Estimated by a model fitted to DFT

Crystal & Case & Theory & Pairing energy for Fermi energy at the valence band edge (positive = bound) [eV] \\
\hline
InP & phosphorus–arsenic complex ($\mathrm{P_{In}}$–$\mathrm{As_{In}}$) & ML-HSE06 & -0.86 \\